These calculated values have been blurred a little, so none is exact.

The short answer is that the approximate r²SCAN E_a for diffusion for the palladium–vacancy pair moving on the platinum sublattice in fcc platinum (Fm-3m, #225) is 1.60 eV.
The E_a for diffusion that approximate r²SCAN assigns to the chromium–vacancy pair moving on the iridium sublattice in fcc iridium (Fm-3m, #225) is about 4.0 eV.
Within the approximate r²SCAN approximation, the E_a for diffusion for the cobalt–vacancy pair moving on the tantalum sublattice in bcc elemental tantalum (Im-3m, #229) takes the value about 4.0 eV.
What does approximate r²SCAN give for the E_a for diffusion of the indium–vacancy pair moving on the aluminum sublattice in fcc aluminium (Fm-3m, #225)? about 1.18 eV.
Checked the approximate r²SCAN E_a for diffusion for Pt migration by the vacancy mechanism in Mo (Im-3m, bcc, on Mo's site, paired with a vacancy of Mo) and got 4.08 eV.
This section concerns Sn migration by the vacancy mechanism in Ag (Fm-3m, fcc, on Ag's site, paired with a vacancy of Ag), whose E_a for diffusion in approximate r²SCAN is about 1.55 eV.
The table lists the approximate r²SCAN E_a for diffusion for Mg migration by the vacancy mechanism in W (Im-3m, bcc, on W's site, paired with a vacancy of W) as about 5.34 eV.
